Machine-learning estimates, not calculations

{"compound": "Fm-3m Cu(100) on Cmcm NiB(111)", "method": "surrogate r2SCAN+rVV10", "work of separation (WoS) [J m⁻²]": 3.47}